Properties predicted by machine learning (not first-principles results)

ML-HSE06 + spin-orbit coupling run on InAlP (81.25% In)/InGaSb (56.25% In) interface on a (001) In0.375Al0.625Sb substrate (remark: this method failed a lab check) finished: conduction-band edge of In0.5625Ga0.4375Sb above that of In0.8125Al0.1875P = 0.19 eV
ML-HSE06 + spin-orbit coupling run on In0.5625Al0.25Ga0.1875As/In0.625Al0.125Ga0.25As interface on a (001) GaSb substrate (remark: this method failed a lab check) finished: conduction-band edge of In0.625Al0.125Ga0.25As above that of In0.5625Al0.25Ga0.1875As = -0.14 eV
ML-HSE06 + spin-orbit coupling run on InAlAs (81.25% In)/GaAsP (62.5% P) interface on a (001) GaAs substrate (remark: this method failed a lab check) finished: conduction-band edge of GaAs0.375P0.625 above that of In0.8125Al0.1875As = 0.55 eV
ML-HSE06 + spin-orbit coupling run on CdSSe (6.25% Se)/MgSe interface on a (001) MgSe substrate (remark: this method failed a lab check) finished: conduction-band edge of MgSe above that of CdS0.9375Se0.0625 = 1.23 eV
ML-HSE06 + spin-orbit coupling run on In0.1875Ga0.8125As0.9375P0.0625/Al0.125Ga0.875As0.9375P0.0625 on GaAs(001) (remark: this method failed a lab check) finished: conduction-band edge of Al0.125Ga0.875As0.9375P0.0625 above that of In0.1875Ga0.8125As0.9375P0.0625 = 0.27 eV
ML-HSE06 + spin-orbit coupling run on GaSb/GaAsSb (81.25% Sb) interface on a (001) InP0.625Sb0.375 substrate (remark: this method failed a lab check) finished: conduction-band edge of GaAs0.1875Sb0.8125 above that of GaSb = -0.24 eV
ML-HSE06 + spin-orbit coupling run on InSb/Hg0.125Cd0.875S0.125Te0.875 interface on a (001) CdTe substrate (remark: this method failed a lab check) finished: conduction-band edge of Hg0.125Cd0.875S0.125Te0.875 above that of InSb = 0.15 eV
ML-HSE06 + spin-orbit coupling run on InAs/In0.0625Al0.4375Ga0.5Sb interface on a (001) In0.875Al0.125As substrate (remark: this method failed a lab check) finished: conduction-band edge of In0.0625Al0.4375Ga0.5Sb above that of InAs = 1.27 eV